Estimated by a model fitted to DFT

Formula & Theory & Remark & Result \\
\hline
Pmn21 Ag3PS4(010) on P-3m1 ZrSe2(0001) & ML-estimated r²SCAN+rVV10 & - & work per unit area to separate the interface into two free surfaces 0.28 J/m2 \\
cubic lead telluride (100) grown on tetragonal thorium oxysulfide (001) & ML-estimated r²SCAN+rVV10 & - & work per unit area to separate the interface into two free surfaces 0.39 J/m2 \\
tetragonal pentatungsten trisilicide (100) grown on tetragonal ditantalum silicide (101) & ML-estimated r²SCAN+rVV10 & - & work per unit area to separate the interface into two free surfaces 3.73 J/m2 \\
Pnma TiSi(001) on Pm-3m TiIr3(110) & ML-estimated r²SCAN+rVV10 & - & work per unit area to separate the interface into two free surfaces 4.56 J/m2 \\
tetragonal barium orthoplumbate (112) grown on trigonal BaMg$_2$Bi$_2$(10$\bar{1}$1) & ML-estimated r²SCAN+rVV10 & - & work per unit area to separate the interface into two free surfaces 1.29 J/m2 \\
I-43m Li3NbO4(110) on Fm-3m NaBr(110) & ML-estimated r²SCAN+rVV10 & - & work per unit area to separate the interface into two free surfaces 0.49 J/m2 \\
L12 trinickel silicide (100) grown on cubic niobium monoxide (100) & ML-estimated r²SCAN+rVV10 & - & work per unit area to separate the interface into two free surfaces 4.34 J/m2 \\
tetragonal yttrium disilicide (101) grown on monoclinic aluminum niobate (20$\bar{1}$) & ML-estimated r²SCAN+rVV10 & this method failed a lab check: work of separation & work per unit area to separate the interface into two free surfaces 1.04 J/m2 \\
cubic rhodium silicide (111) grown on cubic trimolybdenum silicide (111) & ML-estimated r²SCAN+rVV10 & - & work per unit area to separate the interface into two free surfaces 5.06 J/m2 \\
CsCl-type NdCd(110) grown on trigonal neodymium oxyselenide (0001) & ML-estimated r²SCAN+rVV10 & this method failed a lab check: work of separation & work per unit area to separate the interface into two free surfaces 1.2 J/m2 \\
CaCu5-type YCo$_5$(10$\bar{1}$0) grown on orthorhombic LaRh(010) & ML-estimated r²SCAN+rVV10 & - & work per unit area to separate the interface into two free surfaces 2.82 J/m2 \\
Pm-3m KZnF3(110) on Fm-3m K2SnCl6(110) & ML-estimated r²SCAN+rVV10 & - & work per unit area to separate the interface into two free surfaces 0.28 J/m2 \\
tetragonal Cr$_5$B$_3$(101) grown on tetragonal iron platinum (100) & ML-estimated r²SCAN+rVV10 & - & work per unit area to separate the interface into two free surfaces 5.08 J/m2 \\
cubic Mo$_3$Ge(100) grown on cubic vanadium dihydride (111) & ML-estimated r²SCAN+rVV10 & - & work per unit area to separate the interface into two free surfaces 3.05 J/m2 \\
rhombohedral Ge$_4$As$_2$Te$_7$(0001) grown on rhombohedral MgPSe$_3$(0001) & ML-estimated r²SCAN+rVV10 & - & work per unit area to separate the interface into two free surfaces 0.23 J/m2 \\
cubic MgPd(110) grown on orthorhombic Pt$_2$Ge$_3$(100) & ML-estimated r²SCAN+rVV10 & - & work per unit area to separate the interface into two free surfaces 2.34 J/m2 \\
rhombohedral silver indium oxide (01$\bar{1}$2) grown on scheelite calcium tungstate (112) & ML-estimated r²SCAN+rVV10 & - & work per unit area to separate the interface into two free surfaces 0.77 J/m2 \\
tetragonal Ir$_3$Si(001) grown on orthorhombic calcium titanate (001) & ML-estimated r²SCAN+rVV10 & this method failed a lab check: work of separation & work per unit area to separate the interface into two free surfaces 1.51 J/m2 \\
orthorhombic YGe$_3$(010) grown on L12 CuAu$_3$(110) & ML-estimated r²SCAN+rVV10 & - & work per unit area to separate the interface into two free surfaces 3.05 J/m2 \\
orthorhombic silver(III) oxide (110) grown on rhombohedral antimony telluride (0001) & ML-estimated r²SCAN+rVV10 & - & work per unit area to separate the interface into two free surfaces 1.37 J/m2 \\
fcc platinum(110) grown on cubic lead selenide (111) & ML-estimated r²SCAN+rVV10 & this method failed a lab check: work of separation & work per unit area to separate the interface into two free surfaces 1.74 J/m2 \\
hexagonal AuSn(10$\bar{1}$1) grown on orthorhombic vanadium monoboride (010) & ML-estimated r²SCAN+rVV10 & - & work per unit area to separate the interface into two free surfaces 3.15 J/m2 \\
Pm-3m TiTc(100) on P-3m1 BaMg2Sb2(0001) & ML-estimated r²SCAN+rVV10 & this method failed a lab check: work of separation & work per unit area to separate the interface into two free surfaces 2.14 J/m2 \\
tetragonal trinickel phosphide (101) grown on MoSi2-type TaNi$_2$(110) & ML-estimated r²SCAN+rVV10 & - & work per unit area to separate the interface into two free surfaces 4.18 J/m2 \\
P-3m1 Sb2Te(0001) on I-42d AgInSe2(101) & ML-estimated r²SCAN+rVV10 & this method failed a lab check: work of separation & work per unit area to separate the interface into two free surfaces 0.3 J/m2 \\
tetragonal K$_2$HgO$_2$(001) grown on perovskite potassium magnesium hydride (110) & ML-estimated r²SCAN+rVV10 & - & work per unit area to separate the interface into two free surfaces 0.22 J/m2 \\
bcc chromium(110) grown on monoclinic tantalum diarsenide (20$\bar{1}$) & ML-estimated r²SCAN+rVV10 & - & work per unit area to separate the interface into two free surfaces 3.37 J/m2 \\
anti-ThCr2Si2-type Gd$_2$BiO$_2$(001) grown on cubic gallium arsenide (110) & ML-estimated r²SCAN+rVV10 & this method failed a lab check: work of separation & work per unit area to separate the interface into two free surfaces 1.77 J/m2 \\
orthorhombic Y$_3$Ge$_4$(001) grown on fcc cobalt(111) & ML-estimated r²SCAN+rVV10 & - & work per unit area to separate the interface into two free surfaces 2.84 J/m2 \\
hexagonal scandium diboride (10$\bar{1}$1) grown on rock-salt sodium hydride (100) & ML-estimated r²SCAN+rVV10 & this method failed a lab check: work of separation & work per unit area to separate the interface into two free surfaces 0.81 J/m2 \\
nickel(001) on vanadium disilicide (0001) (C40 type) & ML-estimated r²SCAN+rVV10 & this method has passed no lab check, and failed one on pairs that react & reversible work per unit area to separate the interface into two free surfaces 4.92 J/m2 \\
cubic titanium nitride (100) grown on hexagonal beryllium(0001) & ML-estimated r²SCAN+rVV10 & - & work per unit area to separate the interface into two free surfaces 1.62 J/m2 \\